ML-r2SCAN with HSE06 band edges gives an interstitial H atom in ZnAl2O4 (Fd-3m) (growth conditions giving the lowest defect formation energy) (remark: further charges may be stable) a formation energy for E_F in the middle of the band gap of 1.88 eV.